Q: What does ML-r2SCAN give for rhombohedral Na₂Pb₂TeSe₂ [No. 166]?
A: The clamped-ion permittivity ε_∞ computed with the r2SCAN functional is 9.8.

Task: estimate the ML-r2SCAN result for rhombohedral K₈BeCu₃H₁₃ [No. 160].
Answer: high-frequency dielectric constant ε_∞ 3.02